Machine-learning estimates, not calculations

I41md NbAs(001) on P63/mmc ZrNi3(10-10) was studied in ML-estimated r2SCAN+rVV10, where its work of separation equals 4.8 J m-2.
Within ML-estimated r2SCAN+rVV10, the monoclinic Nb6C5(11-1)/face-centered cubic Pt(110) interface is found to have a work of separation of 4.8 J m-2.
P63/mmc Lu(0001) on P63/mmc Dy(0001) was studied in ML-estimated r2SCAN+rVV10, where its work of separation equals 2.4 J m-2.
Within ML-estimated r2SCAN+rVV10, Pm-3m HoRh(110) on P63/mmc MoSe2(0001) (remark: this method failed a lab check: work of separation) is found to have a work of separation of 1.2 J m-2.
the rhombohedral Sb(0001)/body-centered cubic W(110) interface was studied in ML-estimated r2SCAN+rVV10, where its work of separation equals 1.9 J m-2.
the CsCl-type VTc(111)/tetragonal Zr3GeO8(001) interface was studied in ML-estimated r2SCAN+rVV10 (remark: this method failed a lab check: work of separation), where its work of separation equals 2.5 J m-2.
Within ML-estimated r2SCAN+rVV10, P63/mmc Ti(10-11) on Pm-3m NdZn(100) is found to have a work of separation of 3.2 J m-2.
the rhombohedral RbDyO2(0001)/cubic NbRuSb(110) interface was studied in ML-estimated r2SCAN+rVV10, where its work of separation equals 0.4 J m-2.
Within ML-estimated r2SCAN+rVV10, the L12 TmIn3(110)/monoclinic Hf2Te(100) interface is found to have a work of separation of 1.5 J m-2.
the cubic ZrMo2(111)/cubic YPo(100) interface was studied in ML-estimated r2SCAN+rVV10, where its work of separation equals 2.4 J m-2.
P63/mcm Zr5Ge3(10-10) on Fd-3m MgAl2O4(110) was studied in ML-estimated r2SCAN+rVV10 (remark: this method failed a lab check: work of separation), where its work of separation equals 2.5 J m-2.
Within ML-estimated r2SCAN+rVV10, Ti(0001)/Y2Si2O7(111) (remark: this method failed a lab check: a work of adhesion's change between two substrates) is found to have a work of separation of 2.3 J m-2.